Surrogate-model predictions

formula	method	remark	work of separation [J/m²]
NiSb(10$\bar{1}$1)/Ag(100)	surrogate r2SCAN+rVV10	-	2.21
P63/mcm Sc5Ge3(0001) on R3m Sb2TeSe2(0001)	surrogate r2SCAN+rVV10	this method failed a lab check: work of separation	2.01